{"formula": "VW5Al4", "sg": "P4/mmm", "xc": "ML-r2SCAN", "real part of the relative permittivity at 633 nm": 3.9}
{"formula": "IrLa4SeTe2", "sg": "P2/m, #10", "xc": "ML-r²SCAN+rVV10", "real part of the relative permittivity at 633 nm": 7.7}
{"formula": "Ge2Se3", "sg": "R-3c, #167", "xc": "ML-r²SCAN+rVV10", "real part of the relative permittivity at 633 nm": 11.0}
{"formula": "CaMg2CuAu4", "sg": "R-3m", "xc": "ML-r2SCAN", "real part of the relative permittivity at 633 nm": -15.0}
{"formula": "Sr2Ni4SbAsP2", "sg": "R-3", "xc": "ML-r2SCAN", "real part of the relative permittivity at 633 nm": -1.9}
{"formula": "As2CuNi7", "sg": "I4/mmm, #139", "xc": "ML-r2SCAN", "real part of the relative permittivity at 633 nm": -6.8}
{"formula": "GaGe2Sc2Ti", "sg": "P-62m, #189", "xc": "ML-r2SCAN", "real part of the relative permittivity at 633 nm": 6.8}
{"formula": "Ba4NPd", "sg": "C2/m, #12", "xc": "ML-r²SCAN+rVV10", "real part of the relative permittivity at 633 nm": 2.2}